ML-r²SCAN+rVV10 with HSE06 band edges predicts that the InNbO4 (110)/TiNiSn (110) heterojunction has a ΔEv (InNbO4 relative to TiNiSn) of -3.4 eV.

ML-r²SCAN+rVV10 gives Si2GeTe4Se2 [Pc] a formation enthalpy of -0.2 eV/atom.

ML-r²SCAN+rVV10 predicts that 1L ZrSe2 in contact with Zn (0001) has a work of adhesion W_adh for rigid separation of 0.6 J/m².

ML-DD-RSH-CAM gives interstitial Ti in TiPdO4 [P21] (remark: further charges may be stable) a (+/0) CTL above the VBM of 2.1 eV.